LaAlO₃ (101̄0)–W (110) interface by ML-r²SCAN+rVV10 with HSE06 band edges -> Schottky barrier height for electrons 1.65 eV
GaPO₄ (011̄2)–Bi (0001) interface by ML-r²SCAN+rVV10 with HSE06 band edges -> Schottky barrier height for electrons 2.19 eV
corundum-type Ga₂O₃ (011̄2)–CuAu (101) interface by ML-r²SCAN+rVV10 with HSE06 band edges -> Schottky barrier height for electrons 1.52 eV
SrO (001)–CoAl (110) interface by ML-r²SCAN+rVV10 with HSE06 band edges -> Schottky barrier height for electrons 2.65 eV
Hf-ended SrHfO₃ (010)–Hf (0001) interface by ML-r²SCAN+rVV10 with HSE06 band edges -> Schottky barrier height for electrons 1.53 eV
Nb₂O₅ (100)–Ir (001) interface by ML-r²SCAN+rVV10 with HSE06 band edges -> Schottky barrier height for electrons 0.94 eV
Y₂SiO₅ (1̄11)–Pt (111) interface by ML-r²SCAN+rVV10 with HSE06 band edges -> Schottky barrier height for electrons 3.90 eV
LaAlO₃ (101̄4)–CuPd (110) interface by ML-r²SCAN+rVV10 with HSE06 band edges -> Schottky barrier height for electrons 1.97 eV